Predictions of a model fitted to DFT for real and hypothetical materials (not first-principles results):

At the ML-r2SCAN+rVV10 level, Ag(111) on VSi2(11−21) (C40 structure) shows a metal–substrate distance of 2.18 angstrom.
According to ML-r2SCAN+rVV10, Pt (111)/Sr2TiO4 (001) has a metal–substrate distance of 2.48 angstrom.
According to ML-r2SCAN+rVV10, Ba (110)/VB (111) has a metal–substrate distance of 2.42 angstrom.
At the ML-r2SCAN+rVV10 level, CuAu(101) on ThO2(111) (fluorite structure) shows a metal–substrate distance of 2.28 angstrom.
According to ML-r2SCAN+rVV10, Pb (111)/TiSi (210) has a metal–substrate distance of 2.30 angstrom.
At the ML-r2SCAN+rVV10 level, Ru (0001)/Al-terminated Nb2AlC (0001) shows a metal–substrate distance of 2.10 angstrom.
According to ML-r2SCAN+rVV10, Au(111) on LaGaO3(100) (orthorhombic perovskite structure) has a metal–substrate distance of 2.24 angstrom.
At the ML-r2SCAN+rVV10 level, Ba (110)/YAlO3 (001) shows a metal–substrate distance of 2.03 angstrom.
According to ML-r2SCAN+rVV10, K (110)/BaWO4 (001) has a metal–substrate distance of 2.33 angstrom.
At the ML-r2SCAN+rVV10 level, Al (111)/Al2SiO5 (001) shows a metal–substrate distance of 1.95 angstrom.
According to ML-r2SCAN+rVV10, Nb (110)/TaSi2 (0001) has a metal–substrate distance of 2.19 angstrom.
At the ML-r2SCAN+rVV10 level, Cd (0001)/Ti5Si3 (10−10) shows a metal–substrate distance of 2.19 angstrom.